Surrogate-model predictions

Al on Ge's site next to C on O's site in rutile GeO2 [P42/mnm] was studied in ML-estimated HSE06 (remark: shallow levels aren't counted), where its transition level below conduction band (+5/+3) equals 2.56 eV.
Within ML-predicted HSE06, the complex formed by a Sb-for-Ga substitution and an interstitial C atom in beta-Ga2O3 [C2/m] (remark: shallow levels aren't counted) is found to have a transition level below conduction band (+2/+1) of 1.09 eV.
The complex formed by an As-for-O substitution and an interstitial Li atom in α-quartz SiO2 [P3221] was studied in surrogate HSE06 (remark: shallow levels aren't counted), where its transition level below conduction band (+2/+1) equals 6.3 eV.
Sb on Hf's site next to W on Zr's site in HfZrO4 [Pc] (an ordered alloy) was studied in ML-HSE06 (remark: shallow levels aren't counted), where its transition level below conduction band (-4/-5) equals 0.1 eV.
The complex formed by an Al-for-Ga substitution and an interstitial Cr atom in InGaZnO4 [P2/m] (long-range-ordered alloy) was studied in estimated HSE06 (remark: shallow levels aren't counted), where its transition level below conduction band (+1/0) equals 0.16 eV.
Within estimated HSE06, the complex formed by a Ca-for-Zr substitution and a W-for-Zr substitution in baddeleyite (ZrO2) (remark: shallow levels aren't counted) is found to have a transition level below conduction band (+3/+2) of 5 eV.
The complex formed by a vanadium-for-Si substitution and an interstitial Co atom in 3C-SiC [F-43m] was studied in ML-estimated HSE06 (remark: shallow levels aren't counted), where its transition level below conduction band (+1/0) equals 0.74 eV.
Within ML-estimated HSE06, the complex formed by a Hf-for-Zn substitution and an interstitial H atom in ZnO (remark: shallow levels aren't counted) is found to have a transition level below conduction band (+3/+1) of 0.25 eV.
Within estimated HSE06, the complex formed by an I-for-O substitution and a N-for-O substitution in A-type La2O3 (remark: shallow levels aren't counted) is found to have a transition level below conduction band (+4/+3) of 3.67 eV.
Within ML-predicted HSE06, Mo on Ga's site next to Sr on Ga's site in wurtzite GaN [P63mc] (remark: shallow levels aren't counted) is found to have a transition level below conduction band (0/-1) of 0.23 eV.